Neural-network predictions (not first-principles results).

formula & space group & functional & interband ε2 (1.5 eV) \\
\hline
Mg$_3$N$_4$Tc & Cmmm & ML-DFT-r2SCAN & 2.88 \\
Zn2Cu6Te4Se3S & P4/mmm & ML-DFT-r2SCAN & 4.01 \\
Ba2Y2Ag4SnBi6 & P-3m1 & ML-r2SCAN+rVV10 & 20.1 \\
BaAuZn2P & I4mm & ML-DFT-r2SCAN & 9.9 \\
Ag$_3$In$_8$IrNb$_4$ & P3m1 & ML-DFT-r2SCAN & 26.9 \\
HHf$_4$Ir & P4/mcc & ML-DFT-r2SCAN & 25.4 \\
Ca2SnGe2 & P4/mbm & ML-DFT-r2SCAN & 21.3 \\
CoMg2Al8 & C2/m & ML-DFT-r2SCAN & 45.3 \\